ZrB12 on Ga2AsSb(001) was studied in ML-r2SCAN with HSE06 band edges (remark: this method failed a lab check), where its Schottky barrier Φ_n equals 0.05 eV.

Within ML-r2SCAN with HSE06 band edges, a film of La5Si3 on AlN(0001) (remark: this method failed a lab check) is found to have a Schottky barrier Φ_n of 2.08 eV.

VNi2 on BP(110) was studied in ML-r2SCAN with HSE06 band edges (remark: this method failed a lab check), where its Schottky barrier Φ_n equals 1.30 eV.

a film of TiPt8 on Si(100), with segregated Hf was studied in ML-r2SCAN with HSE06 band edges (remark: this method failed a lab check), where its Schottky barrier Φ_n equals 0.59 eV.

Within ML-r2SCAN with HSE06 band edges, a film of Sc2Pt on 6H-SiC(0001) (remark: this method failed a lab check) is found to have a Schottky barrier Φ_n of 0.91 eV.

a film of ZrNi2Si2 on BeTe(001) was studied in ML-r2SCAN with HSE06 band edges (remark: this method failed a lab check), where its Schottky barrier Φ_n equals 2.01 eV.

a film of TaB on β-Ga2O3(001) was studied in ML-r2SCAN with HSE06 band edges (remark: this method failed a lab check), where its Schottky barrier Φ_n equals 0.18 eV.

a film of Nb3Ir on AlGaN2(000-1) was studied in ML-r2SCAN with HSE06 band edges (remark: this method failed a lab check), where its Schottky barrier Φ_n equals 1.80 eV.